Output of a DFT surrogate for possibly hypothetical materials (not first-principles results).

ML-DFT-r2SCAN predicts that Mg9Ti3Mn9V3Ir8 [Pmm2] has a bulk modulus B_0 of 120 GPa.
ML-r2SCAN+rVV10 with HSE06 band edges predicts that Mo(110) on ZrO2(−111) (baddeleyite structure) has a Schottky barrier to the conduction band of 1.38 eV.
ML-r2SCAN+rVV10 gives BeZn2Te3 [Cc] an isotope-pure κ_ph at T = 300 K, averaged over directions (BTE, r2SCAN) of 16.1 W/m·K.
ML-DFT-r2SCAN gives TaMo2C2 [Pnma] a shear elastic modulus of 157 GPa.
ML-r2SCAN+rVV10 predicts that the V2NiSe4 bilayer (remark: this method failed a lab check) has a work of separation W_sep of 0.375 J m⁻².
ML-r2SCAN+rVV10 with HSE06 band edges gives Pnma NiGe(101) on Ibam Ba2ZnAs2(010) (remark: this method failed a lab check) a Schottky barrier to the conduction band of 0.35 eV.
ML-DFT-HSE06 predicts that amorphous Si0.62La0.32Ti0.06O1.84 (remark: a learned potential made the glass) has a predicted band gap E_g including band-tail states of 5.18 eV.
ML-RPBE gives a (10-12) slab of Pd2Nb5Mo2N6 [P3m1] a RPBE adsorption energy of H of -0.64 eV.